Estimated by a model fitted to DFT

Vacancy-assisted diffusion of substitutional Sn on Si sites in 3C-silicon carbide (net charge +4) was studied in surrogate r2SCAN meta-GGA, where its migration barrier equals 6.32 eV.
La replacing Al adjacent to W replacing Al in alpha-alumina (space group R-3c) was studied in estimated HSE06 hybrid DFT (remark: shallow levels aren't counted), where its (0/+1) donor level above the valence band equals 5.18 eV.
Within ML-estimated HSE06 hybrid DFT, Al replacing Hf adjacent to the Co interstitial in hafnium oxide (HfO2) (space group Pca21) (remark: shallow levels aren't counted) is found to have a (0/+1) donor level above the valence band of 3.24 eV.
Ag on Ga's site next to interstitial H in β-Ga2O3 (space group C2/m) was studied in ML-HSE06 hybrid DFT (remark: shallow levels aren't counted), where its (0/+1) donor level below the conduction band equals 3.11 eV.
Vacancy-assisted diffusion of substitutional P on Ti sites in anatase titanium dioxide (triply negative) was studied in ML-estimated HSE06 hybrid DFT, where its migration barrier equals 2.61 eV.
Within surrogate HSE06 hybrid DFT, Fe replacing In adjacent to W replacing In in c-indium oxide (remark: shallow levels aren't counted) is found to have a (+2/+3) triple donor level below the conduction band of 1.35 eV.